Estimated by a model fitted to DFT

At the ML-r2SCAN+rVV10 level, Fm-3m LaTe(100) on P213 RhSi(110) shows a work of separation of 1.86 J/m^2.

At the ML-r2SCAN+rVV10 level, R32 Ni3S2(10-11) on Pmmn Cu3Ge(001) shows a work of separation of 1.58 J/m^2.

At the ML-r2SCAN+rVV10 level, a PrH2 (110) [Fm-3m]/Ta (100) [Im-3m] stack shows a work of separation of 2.36 J/m^2.

At the ML-r2SCAN+rVV10 level, a Ti5Al2C3 (0001) [R-3m]/Ba3GeO (010) [Pnma] stack (remark: this method failed a lab check: work of separation) shows a work of separation of 1.49 J/m^2.

According to ML-r2SCAN+rVV10, RuAl (110) on a PtSi (210) substrate (remark: this method has passed no lab check, and failed one on pairs that react) has a work of separation of 3.11 J/m^2.

At the ML-r2SCAN+rVV10 level, P63/m Nb3Se4(10-10) on Pm-3m MgAu(110) shows a work of separation of 1.21 J/m^2.

At the ML-r2SCAN+rVV10 level, a PbS (100) [Fm-3m]/SrNiF6 (11-20) [R-3m] stack shows a work of separation of 0.97 J/m^2.

At the ML-r2SCAN+rVV10 level, P-3m1 Ge2Sb2Te5(0001) on R-3 ZnGeO3(0001) shows a work of separation of 0.42 J/m^2.

At the ML-r2SCAN+rVV10 level, Fd-3m YRh2(100) on Pnma Cd2GeAs4(001) (remark: this method failed a lab check: work of separation) shows a work of separation of 2.69 J/m^2.

At the ML-r2SCAN+rVV10 level, Sn (100) on an IrO2 (100) substrate (remark: this method has passed no lab check, and failed one on pairs that react) shows a work of separation of 2.29 J/m^2.

At the ML-r2SCAN+rVV10 level, a Pd7Se4 (100) [P2_12_12]/TaSe3 (001) [P2_1/m] stack shows a work of separation of 1.18 J/m^2.

At the ML-r2SCAN+rVV10 level, a TaN (100) [Fm-3m]/Gd2BiO2 (103) [I4/mmm] stack shows a work of separation of 1.91 J/m^2.

According to ML-r2SCAN+rVV10, a Fe3Al (100) [Fm-3m]/KCl (100) [Fm-3m] stack (remark: this method failed a lab check: work of separation) has a work of separation of 0.5 J/m^2.

At the ML-r2SCAN+rVV10 level, a TmAu (110) [Pm-3m]/Ba2PbO4 (110) [I4/mmm] stack (remark: this method failed a lab check: work of separation) shows a work of separation of 2.6 J/m^2.

According to ML-r2SCAN+rVV10, a HfO2 (001) [P4_2/nmc]/AlF3 (01-12) [R-3c] stack has a work of separation of 1.57 J/m^2.

At the ML-r2SCAN+rVV10 level, a CsCl (110) [Pm-3m]/InN (11-20) [P6_3mc] stack shows a work of separation of 0.42 J/m^2.